# Approximate values from a learned model for materials that may not exist

With ML-r2SCAN+rVV10, we obtain for non-crystalline barium yttrium oxide (Y/(Ba+Y) = 0.23) (remark: a learned potential made the glass) a density of 5.4 g/cm³.

With ML-r2SCAN, quasi-harmonic to first order, we obtain for MnInO3 in Pm-3m a mean linear thermal expansion at 300 K by r2SCAN of 11 10⁻⁶/K.